formula & space group & case & theory & remark & result \\
\hline
monoclinic InGa$_{12}$As$_8$N$_5$ & No. 5 & - & ML-r2SCAN meta-GGA & - & G 59 GPa \\
SrCoNiSi2 & I-4m2 & - & ML-GGA-PBEsol & - & bulk resistivity at room temperature 17.6 uOhm cm \\
tetragonal Zn$_2$SnP$_2$Se & No. 119 & (116) surface plane & ML-r2SCAN+rVV10 & - & valence band maximum below the vacuum level 5.55 eV \\
tetragonal Li$_2$HgGeSe$_4$ & No. 121 & (102) surface plane, from the bulk band edges & ML-r2SCAN meta-GGA & - & valence band maximum below the vacuum level 6.03 eV \\
cubic beryllium iodide & No. 217 & - & ML-PBE0 & - & high-frequency dielectric constant ε$_∞$ 3.42 \\
K2ZrSb2O6 & P21/c & - & ML-r2SCAN+rVV10 & - & estimated bandgap 2.96 eV \\
NdPdBi(110) on Mg$_2$Sn(110) & - & - & ML-r2SCAN+rVV10 with HSE06 band edges & 4f levels left out & valence band offset E$_v$(NdPdBi) − E$_v$(Mg$_2$Sn) 0.17 eV \\
orthorhombic terbium(III) telluride & No. 71 & - & ML-HSE06+D3 & 4f levels left out & estimated bandgap 1.01 eV \\
monoclinic K$_2$MoO$_2$F$_4$ & No. 14 & - & ML-r2SCAN meta-GGA & without LO-TO splitting & highest Γ-point phonon frequency 1000 cm⁻¹ \\
tetragonal CoAgH & No. 123 & - & ML-r2SCAN meta-GGA & - & enthalpy of formation 0.17 eV/atom \\
Mo3Os on Si(110) & - & - & ML-r2SCAN with HSE06 band edges & this method failed a lab check & n-SBH 0.51 eV \\
tetragonal Ag$_2$InGaSe$_4$ & No. 82 & - & ML-r2SCAN+rVV10 & - & mean κ$_{lat}$ at room temperature with no phonon–isotope scattering (r2SCAN phonon BTE) 0.58 W/mK \\
monoclinic La$_8$Al$_2$Si & No. 12 & - & ML-r2SCAN meta-GGA & - & G 16.8 GPa \\
tetragonal Zr$_4$HfRh$_5$ & No. 123 & - & ML-r2SCAN meta-GGA & - & estimated bandgap 0.00 eV \\
orthorhombic Li$_2$CdGeSe$_4$ & No. 31 & - & ML-HSE06+D3 & - & estimated bandgap 2.57 eV \\
orthorhombic PtWO$_4$ & No. 52 & (010) surface plane & an ML model of the study of adsorption in HSE06 (starting from r2SCAN's structures) & - & hydrogen adsorption energy calculated with the HSE06 hybrid functional -0.41 eV \\